Predictions of a model fitted to DFT for real and hypothetical materials (not simulated directly).

## aluminum boron zirconium oxide glass (Al₀.₆₈B₀.₂₇Zr₀.₀₅O₁.₅₂₅)
ML-r2SCAN+rVV10 results
remark: a learned potential made the glass
ΔE_f: -3.1 eV atom⁻¹